Estimated by a model fitted to DFT

Formula, Method, Remark, Work of separation W_sep [J m-2]
film of tetragonal TaRu(101) on monoclinic Ga2Se3(010), surrogate r²SCAN+rVV10, this method failed a lab check: work of separation, 2.2
film of rhombohedral GaBO3(10-14) on orthorhombic Ca2Si(100), surrogate r²SCAN+rVV10, -, 1.1
film of B32 LiGa(111) on rhombohedral RbLaS2(10-11), surrogate r²SCAN+rVV10, this method failed a lab check: work of separation, 0.5
PtCoO2(11−20)–TiAl(101) interface, surrogate r²SCAN+rVV10, "this method has passed no lab check, and failed one on pairs that react", 4
film of tetragonal NbPd3(001) on trigonal Ho2O2Se(01-11), surrogate r²SCAN+rVV10, this method failed a lab check: work of separation, 2.1
B-ended MoB2(0001)–AgMg(110) interface, surrogate r²SCAN+rVV10, "this method has passed no lab check, and failed one on pairs that react", 2.5
film of tetragonal CuAu(110) on low-pressure Mg3BN3(10-10), surrogate r²SCAN+rVV10, this method failed a lab check: work of separation, 1.5
P63/mmc Ti(0001) on Fm-3m ScB12(110), surrogate r²SCAN+rVV10, -, 6
film of orthorhombic Gd3GaO6(110) on cubic MgS(100), surrogate r²SCAN+rVV10, -, 1
film of hexagonal C(0001) on hexagonal Ru(10-10), surrogate r²SCAN+rVV10, -, 0.8
Im-3m Mo(100) on Pnma NiGe(101), surrogate r²SCAN+rVV10, -, 4.3
film of pyrite-type PdAs2(110) on bcc Cr(110), surrogate r²SCAN+rVV10, -, 3.1
film of orthorhombic V2MoO8(010) on monoclinic As2Te3(001), surrogate r²SCAN+rVV10, -, 0.6
film of cubic Rb2O(111) on tetragonal Ga2Te5(100), surrogate r²SCAN+rVV10, -, 0.4
film of hexagonal NbN(10-10) on Pu2C3-type Y2C3(110), surrogate r²SCAN+rVV10, -, 2.5
P-3m1 CaMg2Bi2(0001) on Pnma MoO3(100), surrogate r²SCAN+rVV10, -, 1.2